single-layer SnS2 in contact with In (001) / ML-r2SCAN+rVV10 / unrelaxed work of separation: 0.86 J/m²
single-layer PdSe2 in contact with Pd (110) / ML-r2SCAN+rVV10 / unrelaxed work of separation: 1.90 J/m²
single-layer α-In2Se3 (octahedral In down) in contact with Ta2Se / ML-r2SCAN+rVV10 / unrelaxed work of separation: 0.41 J/m²
single-layer TiS3 in contact with RhTe2 / ML-r2SCAN+rVV10 / unrelaxed work of separation: 0.33 J/m²
single-layer GaTe in contact with Ni (111) / ML-r2SCAN+rVV10 / unrelaxed work of separation: 1.14 J/m²
single-layer HfSe2 in contact with TiC (100) / ML-r2SCAN+rVV10 / unrelaxed work of separation: 0.48 J/m²
single-layer MoSi2N4 in contact with TiN (100) / ML-r2SCAN+rVV10 / unrelaxed work of separation: 0.53 J/m²
single-layer MoTe2 in contact with Tl (0001) / ML-r2SCAN+rVV10 / unrelaxed work of separation: 0.48 J/m²
single-layer PbI2 in contact with Os (0001) / ML-r2SCAN+rVV10 / unrelaxed work of separation: 0.61 J/m²
single-layer WSi2N4 in contact with IrO2 (110) / ML-r2SCAN+rVV10 / unrelaxed work of separation: 0.55 J/m²
single-layer α-In2Se3 (octahedral In down) in contact with PdTe2 / ML-r2SCAN+rVV10 / unrelaxed work of separation: 0.33 J/m²
single-layer ZrSe3 in contact with TaS2 / ML-r2SCAN+rVV10 / unrelaxed work of separation: 0.32 J/m²
monolayer ZrNCl on PdBi2 / ML-r2SCAN+rVV10 / unrelaxed work of separation: 0.29 J/m²
single-layer WSi2N4 in contact with Td-MoTe2 / ML-r2SCAN+rVV10 / unrelaxed work of separation: 0.27 J/m²
monolayer WSi2N4 on ZrSiSe / ML-r2SCAN+rVV10 / unrelaxed work of separation: 0.31 J/m²
single-layer BiOCl in contact with Tl (0001) / ML-r2SCAN+rVV10 / unrelaxed work of separation: 0.33 J/m²
single-layer SnS in contact with Rh (100) / ML-r2SCAN+rVV10 / unrelaxed work of separation: 3.02 J/m²
single-layer PtS2 in contact with Au (100) / ML-r2SCAN+rVV10 / unrelaxed work of separation: 0.85 J/m²
single-layer MoSSe (Se side down) in contact with Sb (01-12) / ML-r2SCAN+rVV10 / unrelaxed work of separation: 0.36 J/m²
monolayer Bi2Te3 on Cd(0001) / ML-r2SCAN+rVV10 / unrelaxed work of separation: 0.47 J/m²
monolayer MoSi2N4 on NbN(100) / ML-r2SCAN+rVV10 / unrelaxed work of separation: 0.66 J/m²
single-layer WSSe (Se side down) in contact with TiTe2 / ML-r2SCAN+rVV10 / unrelaxed work of separation: 0.28 J/m²
single-layer ZrS3 in contact with Y (10-10) / ML-r2SCAN+rVV10 / unrelaxed work of separation: 6.20 J/m²
single-layer SnSe in contact with W (110) / ML-r2SCAN+rVV10 / unrelaxed work of separation: 3.78 J/m²